Estimates, from a fitted model

Columns: ML-estimated volume per atom [Å³/atom]; ML-estimated formation enthalpy [eV per atom]; ML-estimated bulk modulus [gigapascals]; ML-estimated total thermal conductivity [W/(m K)]
CsGeN$_{5}$Zr | 17.13 -0.57 71 3.34
Sb0.27Mn0.73O2 | 10.19 -1.83 199 13.8
Ca4La3PrO10 | 15.62 -3.51 111 1.35
Li$_{2}$BeSnS$_{4}$ | 19.58 -1.09 46.3 4.57
H2CBrCl | 17.57 -0.22 8.0 1.33
Y$_{8}$H$_{15}$C$_{3}$BrO$_{25}$ | 10.78 -2.33 78 1.67
Na2HWCl6O3 | 21.1 -1.39 15.2 0.79
K$_{11}$ScSi$_{5}$O$_{6}$F$_{22}$ | 15.68 -3.32 31.5 1.17
K$_{3}$PtF$_{7}$ | 15.83 -2.44 30.4 1.11
Er$_{5}$P$_{3}$ | 23.1 -1.40 86 7.7
CoCuSe2 | 18.11 -0.33 78 5.5
NaSr3Be3Au3S9F4 | 19.01 -1.67 46.6 1.02
OsVHo3KO9 | 12.61 -2.91 152 2.03
Ca$_{2}$GaCu$_{2}$F$_{11}$ | 12.51 -3.01 68 1.89
monoclinic SiH$_{10}$AlC$_{3}$Cl$_{3}$ (P2$_{1}$) | 13.60 -0.47 8.7 1.73
MgCeNi | 21.7 -0.29 53 8.0
Re$_{2}$Ag$_{6}$S$_{3}$O$_{19}$ | 13.66 -1.16 47.3 0.83
Si$_{9}$Co$_{3}$Se$_{2}$O$_{9}$ | 14.91 -1.60 77 4.50
NaMgCO3 | 10.73 -2.22 69 3.32
Sr$_{5}$P$_{5}$Br$_{3}$ | 28.0 -1.55 37.3 1.14
Na3Cu2IrO6 | 11.07 -1.28 86 3.36
Pr$_{3}$SiSbO$_{9}$ | 13.43 -3.22 135 1.45
VH6CN3F6 | 9.93 -1.34 15.7 1.37
AgBr0.97I0.03 | 24.5 -0.51 38.6 0.73